Source of all values: a machine-learned model estimating the named method's output, not calculations or measurements. Some random noise has been added.

Within the surrogate r2SCAN+rVV10 approximation, the relaxed separation work for the NiAl(110)/α-MoB-type MoB(110) boundary decorated with Cl at a coverage of 0.83 ML (remark: this method has passed no lab check, and failed one on pairs that react) takes the value about 1.5 J/m².
The defect-pair binding energy for one Ru atom in place of a host Ge atom in the first coordination shell of La on the Si sublattice in SiGe (F-43m) (remark: all defects neutral), according to surrogate HSE06, is 1.6 eV.
Surrogate r2SCAN+rVV10 predicts the relaxed separation energy per unit area for the Ag(111)/fluorite-type CoSi2(111) boundary decorated with 1.1e15 C atoms per square centimetre (remark: this method has passed no lab check, and failed one on pairs that react) to be 1.21 J/m².
Next is one Pd atom in an interstitial position at the interface that SiGe(001) forms with Pb (fcc) (remark: an idealized interface), where surrogate r2SCAN puts the segregation energy (best interface site versus semiconductor bulk, negative values favour pile-up) at -1.4 eV.
The table lists the surrogate HSE06 defect-pair binding energy for one Ag atom in place of a host Al atom next to substitutional Ba on the Al site in AlN (P63mc) (remark: all defects neutral) as 0.6 eV.
We report the surrogate HSE06 neutral-pair binding energy (positive when the pair is more stable than its separate neutral parts) for the nearest-neighbour configuration of interstitial Cl and an interstitial Ta atom in rutile GeO2 as about 3.6 eV.
In the case of Nb(110) on Si-ended X1 oxyorthosilicate-type La2SiO5(010) with 1.2e15 B atoms per square centimetre between them (remark: not checked against measurements), the relaxed work of separation from surrogate r2SCAN is about 0.79 J/m2.
Based on surrogate r2SCAN, the segregation energy per atom (most stable interface position minus a position inside the semiconductor) for an extra Zr atom between lattice sites at an interface site in the CrGe/Si(111) stack (remark: an idealized interface) is estimated at about -2.7 eV.
With exchange and correlation described by surrogate HSE06, the binding energy for Re at a site normally held by W in the first coordination shell of substitutional Sb on the S site in bulk 2H-WS2 (remark: all defects neutral) is 0.6 eV.
The surrogate r2SCAN prediction for the segregation energy (energy change on moving the dopant from inside the semiconductor to its most stable interface site) of an interface between Zr2Si and Si(111) containing an interstitial Na atom (remark: an idealized interface) is -0.7 eV.
The work of separation (relaxed separated slabs minus the joined interface, per unit area, with the impurity on its preferred side) obtained with surrogate r2SCAN for the Al(111)/Si3N4(10-10) (β-silicon nitride structure) stack with Zr at an areal density of 6.8 nm^-2 between the layers (remark: not checked against measurements) is 3.1 J/m².
Using surrogate HSE06, we find that the pair binding energy (energy of the isolated neutral defects minus that of the neutral pair) for SnO2 containing Zn at an interstitial site and Mo substituting for Sn as nearest neighbours is 1.24 eV.
Estimated defect-pair binding energy for the nearest-neighbour configuration of one In atom in place of a host Si atom and Zn on a host lattice site in silicon (remark: all defects neutral) (surrogate HSE06): 0.7 eV.
Estimated neutral binding energy (referenced to the two isolated neutral defects, positive if pairing is favoured) for Zn on the Ge sublattice adjacent to a single O atom replacing Ge in SiGe, ordered as zinc blende (the real alloy is random) (surrogate HSE06): 1.3 eV.
